Estimated by a model fitted to DFT

rhombohedral LaAlO3, substitutional N on the O site immediately neighbouring the In_Al substitutional defect
functional: ML-predicted HSE06
remark: shallow levels aren't counted
+5/+4 thermodynamic level (from VBM): 0.11 eV

monoclinic ZrO2, Cd_Zr-Si_Zr pair
functional: ML-predicted HSE06
remark: shallow levels aren't counted
transition level above valence band (-2/-3): 5.13 eV